These calculated values have been blurred a little, so none is exact

Formula  Symmetry  Case  Functional  Result
monoclinic HfO2  -  magnesium–zirconium defect pair (Mg_Hf–Zr_Hf)  approximate HSE06 hybrid DFT  binding energy E_b for neutral defects (positive = bound) 0.15 eV
alpha-quartz SiO2  P3221  Sn on Si's site next to Sn on Si's site  approximate HSE06 hybrid DFT  binding energy E_b for E_F = E_v + E_g/2 (positive = bound) -0.11 eV
wurtzite GaN  P6_3mc  boron–nitrogen defect pair (B_Ga–N_i)  approximate HSE06 hybrid DFT  binding energy E_b for p-type limit, E_F = E_v (positive = bound) 1.88 eV
monoclinic ZrO2  P21/c  Y on Zr's site next to Y on Zr's site  approximate HSE06 hybrid DFT  binding energy E_b for Y_Zr′ + Y_Zr′ → (Y_Zr–Y_Zr)′′ (positive = bound) -0.03 eV